Approximate values: calculated results with some random noise added.

Method: approximate HSE06 hybrid DFT; property: dopant segregation energy (interface minus Si bulk); structure: the Si/Si0.75Ge0.25(001) heterostructure with Pb replacing an interfacial Ge or Si atom (1.66·10¹⁴ at./cm²) (remark: the alloy is an ordered stand-in); value: -0.05 eV.
Result for a substitutional Be impurity (Al or Ga site) at the Al0.25Ga0.75As/GaAs(001) interface (1.56·10¹⁴ at./cm²), approximate r2SCAN meta-GGA level, E(solute at interface) − E(solute in bulk Al0.25Ga0.75As): -0.09 eV.
Approximate r2SCAN meta-GGA puts the E(solute at interface) − E(solute in bulk In0.5Al0.5As) for a substitutional N impurity (As or P site) at the In0.5Al0.5As/InP(001) interface (1.43·10¹⁴ at./cm²) at 0.20 eV.
Q: What is the approximate r2SCAN meta-GGA dopant segregation energy (interface minus Si bulk) for substitutional In on Ge or Si sites at the Si0.5Ge0.5/Si(111) interface (1.95·10¹⁴ at./cm²) (remark: the alloy is an ordered stand-in)? A: -0.26 eV.
The approximate HSE06 hybrid DFT prediction for the E(solute at interface) − E(solute in bulk Si0.75Ge0.25) of Bi in place of Ge or Si at the interface of Si0.75Ge0.25 on Si(001) (1.69×10¹⁴ per cm²) (remark: the alloy is an ordered stand-in) is 0.0 eV.
